ML estimates for real and hypothetical materials

When GdW5O8 (P21/c) is calculated with ML-r2SCAN+U, the hole mass is 3.12 m_e.